Surrogate-model predictions

| compound | system | theory | remark | transition level above valence band (+2/+1) [eV] |
|---|---|---|---|---|
| 4H-SiC | Hf_C-Hᵢ pair | surrogate HSE06 | shallow levels aren't counted | 0.76 |